| crystal | space group | case | functional | remark | result |
|---|---|---|---|---|---|
| non-crystalline Si0.78Al0.22O1.519N0.247 | - | - | ML-r2SCAN | a learned potential made the glass | predicted bandgap with tail states 4.16 eV |
| amorphous Sb37Ba33Na26Li4 oxide | - | - | ML-r2SCAN+rVV10 | a learned potential made the glass | elastic modulus (E) 45.5 GPa |
| Ba2MgBiSb | Cmc2_1 | carbon-for-antimony substitution (C_Sb) | ML-HSE06 | further charges may be stable | trap level E_t − E_v (1+/0) 0.18 eV |
| non-crystalline Si0.5Sc0.42Al0.08O1.251N0.333 | - | - | ML-r2SCAN | a learned potential made the glass | predicted bandgap with tail states 3.35 eV |
| PbZr0.75Sn0.25O3/LaScO3 heterojunction on YScO3(001) | - | - | an ML model of a dielectric-dependent hybrid + spin-orbit coupling | this method failed a lab check | E_c(second layer) - E_c(first layer) 2.37 eV |
| orthorhombic Cu2HgSiS4(010)/tetragonal TiSb2(101) | - | - | ML-r2SCAN+rVV10 | this method failed a lab check | work of separation W_sep 0.74 J m⁻² |
| strontium zirconium trioxide (SrZrO3) | I4/mcm | (001)-oriented surface | ML-r2SCAN | - | surface energy per unit area 1.25 J m⁻² |
| Mg13GeO12 | P6_3/mmc | - | ML-r2SCAN | - | predicted band gap E_g 0.00 eV |
| monolayer MoSSe (Se side down) on VTe2 | - | - | ML-r2SCAN+rVV10 | - | rigid work of separation 0.30 J m⁻² |
| YbMn2 | Ama2 | (100) surface | ML-r2SCAN | - | electron work function 3.05 eV |
| ZrUInCuF12 | P3 | - | ML-HSE06 | - | electronic part of the relative permittivity (ε_el) 2.62 |
| CoIrSn4 | P4/mmm | - | ML-PBEsol + spin-orbit coupling | - | intrinsic resistivity at 300 K 18.5 μΩ cm |
| Tl2GaSbSe4 | R32 | (20-25)-oriented surface | ML-r2SCAN | - | surface energy per unit area 0.16 J m⁻² |
| Ca3Au3Si | C2/m | - | ML-r2SCAN | - | plasma frequency 3.15 eV |
| 3C-SiC(001)–Lu3Si5 interface | - | - | ML-r2SCAN with HSE06 band edges | this method failed a lab check | n-type Schottky barrier 0.17 eV |
| Zr3RuTi | R-3m | (10-14)-oriented surface | ML-r2SCAN | - | electron work function 3.50 eV |
| OsTaO4 | P2_1/c | - | ML-r2SCAN | - | predicted band gap E_g 0.00 eV |
| NaSbO3/SrHfO3 heterojunction on SrSnO3(001) | - | - | an ML model of a dielectric-dependent hybrid + spin-orbit coupling | this method failed a lab check | E_v(first layer) - E_v(second layer) -0.09 eV |
| Ca4Mn2Sn2F21 | I4/m | absolute temperature 300 K | ML-r2SCAN+U | - | isotopically pure lattice thermal conductivity 1.38 W/(m·K) |
| ZrTi2ZnNi2O9 | P-1 | - | ML-r2SCAN | - | m_e* 5.5 m_e |
| Dy2Co2In | Cmmm | (110)-oriented surface | ML-r2SCAN | - | electron work function 3.39 eV |
| Bi24NbSb7S48 | P1 | (101)-oriented surface | ML-r2SCAN+rVV10 | - | surface energy per unit area 0.34 J m⁻² |
| Y2Sc4GeRu2O15 | Cmcm | - | ML-r2SCAN | - | static dielectric constant κ 22.5 |
| potassium bismuth disulfide (KBiS2) | R-3m | (0001)-oriented surface | ML-r2SCAN+rVV10 | - | ionization energy 2.46 eV |